crystal  space group  system  functional  remark  result
O12H11Cl2CuN3  No. 4  -  ML-r2SCAN+rVV10  -  gap slope with pressure -11 meV/GPa
Cu2MoS4  P-42m  P on S's site  ML-r2SCAN+rVV10 with HSE06 band edges  further charges may be stable  transition level below conduction band (0/-1) 0.7 eV